# ML estimates for known or invented materials (not simulated directly)

amorphous Sn43In37Si20 oxide was studied in ML-r2SCAN+rVV10 (remark: a learned potential made the glass), where its energy of formation ΔEf equals -2.00 eV atom⁻¹.
Within ML-r2SCAN+rVV10, non-crystalline BSiON (18.9 at.% B, 18.1 at.% Si, 59.8 at.% O and 3.1 at.% N) (remark: a learned potential made the glass) is found to have an energy of formation ΔEf of -2.65 eV atom⁻¹.
non-crystalline Ni-W-H (27 at.% W and 25 at.% H, balance Ni, density 2.331 g/cm³) was studied in ML-r2SCAN+rVV10 (remark: a learned potential made the glass), where its energy of formation ΔEf equals 0.25 eV atom⁻¹.
non-crystalline aluminum lead calcium oxide (Al0.7Pb0.18Ca0.12O1.35) was studied in ML-r2SCAN+rVV10 (remark: a learned potential made the glass), where its energy of formation ΔEf equals -2.96 eV atom⁻¹.
Within ML-r2SCAN+rVV10, amorphous Sb38Te62 (remark: a learned potential made the glass) is found to have an energy of formation ΔEf of 0.01 eV atom⁻¹.
Within ML-r2SCAN+rVV10, amorphous Ge8Sb7Te57Se28 (remark: a learned potential made the glass) is found to have an energy of formation ΔEf of 0.02 eV atom⁻¹.
amorphous Li42Ga28Si17In13 oxide was studied in ML-r2SCAN+rVV10 (remark: a learned potential made the glass), where its energy of formation ΔEf equals -2.29 eV atom⁻¹.
Within ML-r2SCAN+rVV10, non-crystalline BTeON (28.9 at.% B, 12.4 at.% Te, 39.9 at.% O and 18.8 at.% N) (remark: a learned potential made the glass) is found to have an energy of formation ΔEf of -1.60 eV atom⁻¹.
non-crystalline Se-Ge-P-In (30 at.% Ge, 19 at.% P and 5 at.% In, balance Se) was studied in ML-r2SCAN+rVV10 (remark: a learned potential made the glass), where its energy of formation ΔEf equals -0.12 eV atom⁻¹.
amorphous In45Hf34Sn21 oxide was studied in ML-r2SCAN+rVV10 (remark: a learned potential made the glass), where its energy of formation ΔEf equals -2.47 eV atom⁻¹.
Within ML-r2SCAN+rVV10, non-crystalline Hf-Mg-O (cation ratio Hf:Mg = 85:15) (remark: a learned potential made the glass) is found to have an energy of formation ΔEf of -3.65 eV atom⁻¹.
amorphous Zn63Sb17Ga14Sn6 oxide was studied in ML-r2SCAN+rVV10 (remark: a learned potential made the glass), where its energy of formation ΔEf equals -1.68 eV atom⁻¹.